A fitted model's guesses for known or invented materials

1. amorphous B0.7Si0.3ON0.43 gate dielectric on 4H-SiC: ML-r2SCAN with hybrid band edges (remark: a learned potential made the glass; this method failed a lab check) conduction-edge offset (barrier for electrons) 3.38 eV
2. amorphous Ga2Ge2O7 gate dielectric on 4H-SiC: ML-r2SCAN with hybrid band edges (remark: a learned potential made the glass; this method failed a lab check) conduction-edge offset (barrier for electrons) -0.53 eV
3. amorphous In2Ti2O7 gate dielectric on 4H-SiC: ML-r2SCAN with hybrid band edges (remark: a learned potential made the glass; this method failed a lab check) conduction-edge offset (barrier for electrons) -0.78 eV
4. amorphous AlTaO4 gate dielectric on Si: ML-r2SCAN with hybrid band edges (remark: a learned potential made the glass; this method failed a lab check) conduction-edge offset (barrier for electrons) 0.90 eV
5. amorphous Be0.9Si0.1O1.1 on 4H-SiC: ML-r2SCAN with hybrid band edges (remark: a learned potential made the glass; this method failed a lab check) conduction-edge offset (barrier for electrons) 2.18 eV
6. amorphous Si0.7Hf0.3O2 gate dielectric on GaN: ML-r2SCAN with hybrid band edges (remark: a learned potential made the glass; this method failed a lab check) conduction-edge offset (barrier for electrons) 3.46 eV
7. amorphous Zr0.6Sn0.4O2 on SiGe3: ML-r2SCAN with hybrid band edges (remark: a learned potential made the glass; this method failed a lab check) conduction-edge offset (barrier for electrons) 0.78 eV
8. amorphous Si0.8In0.2O1.9 on Si3Ge: ML-r2SCAN with hybrid band edges (remark: a learned potential made the glass; this method failed a lab check) conduction-edge offset (barrier for electrons) 1.56 eV
9. amorphous Be0.9Zr0.1O1.1 gate dielectric on Si: ML-r2SCAN with hybrid band edges (remark: a learned potential made the glass; this method failed a lab check) conduction-edge offset (barrier for electrons) 2.36 eV
10. amorphous Be0.5Hf0.5O0.91N0.39 gate dielectric on GaN: ML-r2SCAN with hybrid band edges (remark: a learned potential made the glass; this method failed a lab check) conduction-edge offset (barrier for electrons) 1.49 eV
11. amorphous Si0.8Be0.2O1.8 gate dielectric on monolayer MoTe2: ML-r2SCAN with hybrid band edges (remark: a learned potential made the glass; this method failed a lab check) conduction-edge offset (barrier for electrons) 2.44 eV
12. amorphous Ta0.7Ho0.3O2.2 on InAlAs2: ML-r2SCAN with hybrid band edges (remark: a learned potential made the glass; this method failed a lab check; 4f levels left out) conduction-edge offset (barrier for electrons) 1.23 eV
13. amorphous Ba0.7Sc0.3O1.15 on monolayer WSe2: ML-r2SCAN with hybrid band edges (remark: a learned potential made the glass; this method failed a lab check) conduction-edge offset (barrier for electrons) 2.76 eV
14. amorphous SiO1.71N0.19 gate dielectric on InGaAs2: ML-r2SCAN with hybrid band edges (remark: a learned potential made the glass; this method failed a lab check) conduction-edge offset (barrier for electrons) 4.50 eV
15. amorphous Sc0.7Zr0.3O1.65 on SiGe: ML-r2SCAN with hybrid band edges (remark: a learned potential made the glass; this method failed a lab check) conduction-edge offset (barrier for electrons) 1.88 eV
16. amorphous Ti0.9Al0.1O1.19N0.51 on GaN: ML-r2SCAN with hybrid band edges (remark: a learned potential made the glass; this method failed a lab check) conduction-edge offset (barrier for electrons) 0.16 eV
17. amorphous Ga0.7Al0.3O0.91N0.39 gate dielectric on monolayer MoS2: ML-r2SCAN with hybrid band edges (remark: a learned potential made the glass; this method failed a lab check) conduction-edge offset (barrier for electrons) 0.66 eV
18. amorphous Ba0.7La0.3O1.15 gate dielectric on 4H-SiC: ML-r2SCAN with hybrid band edges (remark: a learned potential made the glass; this method failed a lab check) conduction-edge offset (barrier for electrons) -0.44 eV
19. amorphous Ti0.9Zn0.1S1.38N0.35 on GaN: ML-r2SCAN with hybrid band edges (remark: a learned potential made the glass; this method failed a lab check) conduction-edge offset (barrier for electrons) 0.43 eV
20. amorphous Sm0.9In0.1O1.5 on GaN: ML-r2SCAN with hybrid band edges (remark: a learned potential made the glass; this method failed a lab check; 4f levels left out) conduction-edge offset (barrier for electrons) 0.70 eV
21. amorphous Al0.8Ga0.2O1.5 gate dielectric on Si: ML-r2SCAN with hybrid band edges (remark: a learned potential made the glass; this method failed a lab check) conduction-edge offset (barrier for electrons) 0.93 eV
22. amorphous Y2O3 gate dielectric on monolayer MoTe2: ML-r2SCAN with hybrid band edges (remark: a learned potential made the glass; this method failed a lab check) conduction-edge offset (barrier for electrons) 2.77 eV
23. amorphous Hf0.8Sr0.2O1.54Ga0.17 on GaN: ML-r2SCAN with hybrid band edges (remark: a learned potential made the glass; this method failed a lab check) conduction-edge offset (barrier for electrons) 1.72 eV
24. amorphous Sc0.7Zr0.3O1.65 gate dielectric on 4H-SiC: ML-r2SCAN with hybrid band edges (remark: a learned potential made the glass; this method failed a lab check) conduction-edge offset (barrier for electrons) 0.48 eV
25. amorphous Ga2O5 gate dielectric on 4H-SiC: ML-r2SCAN with hybrid band edges (remark: a learned potential made the glass; this method failed a lab check) conduction-edge offset (barrier for electrons) -0.47 eV
26. amorphous Zr0.7Ti0.3O2 gate dielectric on AlGaAs2: ML-r2SCAN with hybrid band edges (remark: a learned potential made the glass; this method failed a lab check) conduction-edge offset (barrier for electrons) 0.39 eV
27. amorphous Er1O0.91N0.39 on Si: ML-r2SCAN with hybrid band edges (remark: a learned potential made the glass; this method failed a lab check; 4f levels left out) conduction-edge offset (barrier for electrons) 1.06 eV
28. amorphous B0.6Sc0.4O1.5 on Ge: ML-r2SCAN with hybrid band edges (remark: a learned potential made the glass; this method failed a lab check) conduction-edge offset (barrier for electrons) 3.61 eV
29. amorphous PTaO5 on monolayer WS2: ML-r2SCAN with hybrid band edges (remark: a learned potential made the glass; this method failed a lab check) conduction-edge offset (barrier for electrons) 0.62 eV
30. amorphous NbO1.82N0.45 gate dielectric on monolayer WSe2: ML-r2SCAN with hybrid band edges (remark: a learned potential made the glass; this method failed a lab check) conduction-edge offset (barrier for electrons) -0.64 eV
31. amorphous Ga2Hf2O7 gate dielectric on Si: ML-r2SCAN with hybrid band edges (remark: a learned potential made the glass; this method failed a lab check) conduction-edge offset (barrier for electrons) 0.71 eV
32. amorphous Y2S3 gate dielectric on 4H-SiC: ML-r2SCAN with hybrid band edges (remark: a learned potential made the glass; this method failed a lab check) conduction-edge offset (barrier for electrons) -0.15 eV